Surrogate-model predictions

m-ZrO2, carbon–nickel defect pair (C_i–Ni_i); surrogate HSE06 hybrid DFT; E_b for C_i⁴⁺ + Ni_i⁺ -> (C_i–Ni_i)⁵⁺ (isolated defects minus complex): -0.56 eV
cubic GaAs, hafnium–magnesium defect pair (Hf_Ga–Mg_Ga); surrogate HSE06 hybrid DFT; E_b for Hf_Ga⁺ + Mg_Ga⁻ -> (Hf_Ga–Mg_Ga)⁰ (isolated defects minus complex): 0.31 eV
hexagonal La2O3 in P-3m1, niobium–vacancy defect pair (Nb_La–V_O); ML-HSE06 hybrid DFT; E_b for Nb_La²⁻ + V_O⁰ -> (Nb_La–V_O)²⁻ (isolated defects minus complex): 0.81 eV
4H-SiC, nitrogen–beryllium defect pair (N_C–Be_i); surrogate HSE06 hybrid DFT; E_b for N_C⁺ + Be_i⁰ -> (N_C–Be_i)⁺ (isolated defects minus complex): 0.39 eV
alpha-quartz SiO2 in P3221, C on O's site next to a vacancy of Si; estimated HSE06 hybrid DFT; E_b for C_O⁻ + V_Si²⁻ -> (C_O–V_Si)³⁻ (isolated defects minus complex): 3.58 eV
cubic Y2O3 in Ia-3, carbon–zinc defect pair (C_O–Zn_Y); estimated HSE06 hybrid DFT; E_b for C_O⁴⁺ + Zn_Y⁻ -> (C_O–Zn_Y)³⁺ (isolated defects minus complex): 3.5 eV
wurtzite BeO, vacancy–nickel defect pair (V_Be–Ni_i); surrogate HSE06 hybrid DFT; E_b for V_Be⁻ + Ni_i²⁺ -> (V_Be–Ni_i)⁺ (isolated defects minus complex): 3.41 eV
wurtzite GaN, tantalum–copper defect pair (Ta_Ga–Cu_i); ML-estimated HSE06 hybrid DFT; E_b for Ta_Ga⁰ + Cu_i⁺ -> (Ta_Ga–Cu_i)⁺ (isolated defects minus complex): 1.03 eV
rutile SnO2, hydrogen–manganese defect pair (H_i–Mn_i); ML-predicted HSE06 hybrid DFT; E_b for H_i⁺ + Mn_i⁺ -> (H_i–Mn_i)²⁺ (isolated defects minus complex): 0.02 eV
monoclinic HfO2, vacancy–manganese defect pair (V_Hf–Mn_i); ML-predicted HSE06 hybrid DFT; E_b for E_F = E_v + E_g/2 (isolated defects minus complex): 4.69 eV
cubic InP in F-43m, boron–beryllium defect pair (B_In–Be_In); surrogate HSE06 hybrid DFT; E_b for neutral pair from neutral constituents (isolated defects minus complex): -0.16 eV
rutile GeO2, barium–fluorine defect pair (Ba_Ge–F_O); estimated HSE06 hybrid DFT; E_b for n-type limit, E_F = E_c (isolated defects minus complex): 1.65 eV